At the ML-HSE06+D3 level, Sb2Ge3O9 (P6_3/m, hexagonal) shows an estimated band gap of 4.6 eV.
At the ML-HSE06 level, CaLa9Ir5Ti5O30 (P1, triclinic) shows an estimated band gap of 2.0 eV.